# A fitted model's guesses for possibly hypothetical materials (not first-principles results)

ML-r²SCAN run on TaMn2Fe5 (I4/mmm) finished: ω_p = 3.13 eV